iron(III) vanadate (space group P2/c, monoclinic), Sn replacing Fe, growth conditions most conducive to defect formation
functional: ML-r2SCAN with HSE06 band edges
remark: further charges may be stable
formation energy with the Fermi level at midgap: 0.02 eV

Ag2ZnGeSe3O (space group Cm, monoclinic), N replacing Se
functional: an ML model of the study of a defect (r2SCAN+rVV10, against HSE06's band edges)
remark: further charges may be stable
energy of formation of the defect with the Fermi energy at the gap centre, in the growth limit that favours it: 3.06 eV

SrMgSi2N4 (space group Amm2, orthorhombic), Sc replacing Mg, growth conditions most conducive to defect formation
functional: ML-r2SCAN with HSE06 band edges
remark: further charges may be stable
formation energy with the Fermi level at midgap: 0.41 eV

Cu3NbTe4 (copper niobium telluride) (space group P-43m, cubic), Sm replacing Cu, growth conditions most conducive to defect formation
functional: ML-r2SCAN+rVV10 with HSE06 band edges
remark: further charges may be stable
formation energy with the Fermi level at midgap: 2.69 eV

SrGaTaO5 (strontium gallium tantalum oxide) (space group C2/c, monoclinic), La replacing Sr, growth conditions most conducive to defect formation
functional: ML-r2SCAN with HSE06 band edges
remark: further charges may be stable
formation energy with the Fermi level at midgap: -0.87 eV

InBi3O6 (space group P312), In on Bi's site, in the growth that favours it most
functional: ML-r2SCAN with HSE06 band edges
remark: further charges may be stable
formation energy with the Fermi level at midgap: 0.81 eV

Sr3Ir(CN)3 (space group P6_3/m, hexagonal), vacancy on the Sr sublattice, growth conditions most conducive to defect formation
functional: ML-r2SCAN with HSE06 band edges
remark: further charges may be stable
formation energy with the Fermi level at midgap: 2.12 eV

indium(III) arsenide (space group P6_3mc, hexagonal), C replacing As, growth conditions most conducive to defect formation
functional: ML-r2SCAN+rVV10 with HSE06 band edges
remark: further charges may be stable
formation energy with the Fermi level at midgap: 2.60 eV

Ag2InGaTe4 (silver indium gallium telluride) (space group I-4, tetragonal), vacancy on the Te sublattice, growth conditions most conducive to defect formation
functional: ML-r2SCAN+rVV10 with HSE06 band edges
remark: further charges may be stable
formation energy with the Fermi level at midgap: 1.91 eV

MgP2 (space group Pna21), Ni on P's site
functional: an ML model of the study of a defect (r2SCAN, against HSE06's band edges)
remark: further charges may be stable
energy of formation of the defect with the Fermi energy at the gap centre, in the growth limit that favours it: 2.70 eV

beta-magnesium silicide, Na interstitial
functional: an ML model of the study of a defect (r2SCAN, against HSE06's band edges)
remark: further charges may be stable
energy of formation of the defect with the Fermi energy at the gap centre, in the growth limit that favours it: 0.51 eV

CaZnSi2O6 (space group C2/c, monoclinic), Ho replacing Ca, growth conditions most conducive to defect formation
functional: ML-r2SCAN with HSE06 band edges
remark: further charges may be stable
formation energy with the Fermi level at midgap: -0.03 eV